formula; symmetry; theory; reflectance at 650 nm [%]
K2PtIn; P4/nmm; ML-r2SCAN; 58
intermetallic Ba2ZrRh; P4/mmm; ML-r2SCAN; 48
intermetallic Ca2RhBi6; P-3m1; ML-r²SCAN+rVV10; 64
LuTi3InRe4; C2; ML-r2SCAN; 56
InGe3B2Pd4Rh2; Amm2; ML-r2SCAN; 53
intermetallic TiCuPtAl; F-43m; ML-r2SCAN; 53
Y2B3Ge; Pmm2; ML-r2SCAN; 42
lanthanum carbide La2C; P63/mmc; ML-r2SCAN; 44